Approximate values from a learned model for possibly hypothetical materials.

[ML-r2SCAN+rVV10] orthorhombic InSbS3(001) with a monoclinic LiTa3O8(110) overlayer: shortest distance across = 2.3 Å
[ML-r2SCAN+rVV10] AgBe2GaS4 (Pmn21, orthorhombic): estimated least direct gap = 3.2 eV
[ML-r²SCAN] AlCs3O3 (C2/m, monoclinic): gap slope with pressure = 149 meV/GPa
[ML-r2SCAN+rVV10] NpS2 (R3m, rhombohedral): distance to the next valence band of its spin = 0.05 eV
[ML-r²SCAN] TaCu7Mo7Pd7 (P21/m): elastic constant (C12) = 163 GPa
[ML-r²SCAN] LaLuNb4O13 (Cm, monoclinic): electron density of states mass = 3 m_e
[ML-r2SCAN with spin–orbit coupling] BeGaP3Si (P21, monoclinic): r2SCAN gap with the coupling = 1.5 eV
[ML-r2SCAN+rVV10 and r2SCAN] NaPSn (P63mc, hexagonal): largest clamped film e31f = 0.25 C/m²
[ML-r²SCAN] Al2Fe10Os5Si3 (P-4m2, tetragonal): size of the spin polarisation at Fermi level = 19 %
[ML-r²SCAN] CuGe4Zn2 (R-3m, rhombohedral): absorption of a small sphere in water (700 to 1350 nm) = 3.5 μm²/μm³
[ML-r²SCAN] Hf3Sc2Zr4 (P-1, triclinic): resistivity times mean free path along worst axis = 24 ×10⁻¹⁶ Ω m²
[ML-r2SCAN and r2SCAN+rVV10] GdK2S4Sc (P2/m, monoclinic): ionic permittivity = 8
[ML-r2SCAN+rVV10] CrSbTe4 (C2/m): elastic constant (C12) = 27 GPa
[ML-r2SCAN+U] F5FeHf (Immm, orthorhombic): total infrared intensity = 2309 km/mol
[ML-r²SCAN] MgPdPtTi (I-4m2, tetragonal): Debye temperature = 336 K
[ML-r²SCAN] Ba3O12Ru4 (Im-3m, cubic): states at Fermi level with spin-orbit coupling = 0.22 per eV per atom